A machine-learned model estimated all of the following values to approximate the stated functional; they are not calculations or measurements. Some random noise has been added.

The ML-estimated DFT-HSE06 E_bind (neutral pair from neutral constituents, positive means attraction) for the Bi–O complex (Bi_O–O_i) in anatase titania is 3.4 eV.
With ML-estimated DFT-HSE06, the binding energy (positive if they attract) (between neutral defects) for the C–Mn complex (C<sub>O</sub>–Mn<sub>i</sub>) in cubic Sc<sub>2</sub>O<sub>3</sub> (Ia-3, no. 206) is 4.9 eV.
For the complex formed by the vanadium interstitial and Nb substituting for Si in alpha-quartz SiO2 (P3221, trigonal), the E_bind (energy released on pairing) for neutral defects expected from ML-estimated DFT-HSE06 is 1.7 eV.
When the Se-Fe pair (Se_As–Fe_i) in CuAu-I ordered InGaAs2 (P-4m2, no. 115, an ordered alloy) is treated with ML-estimated DFT-HSE06, the pairing energy for neutral defects (isolated defects minus complex) is 0.4 eV.
Note on the complex formed by a Mg-for-Ti substitution and N at an interstitial site in rutile (titanium(IV) oxide): complex binding energy (neutral defects, positive = bound) with ML-estimated DFT-HSE06 is 1.9 eV.
Property: E$_{bind}$ (> 0 is attractive) for neutral pair from neutral constituents; system: the Sc$_\text{i}$–Zr$_\text{i}$ center in 2H-tungsten diselenide; ML-estimated DFT-HSE06 value: 0.32 eV.
Note on N on O's site next to interstitial Mn in anatase TiO2 (I41/amd): binding energy Eb for neutral pair from neutral constituents (positive = bound) with ML-estimated DFT-HSE06 is 3.1 eV.
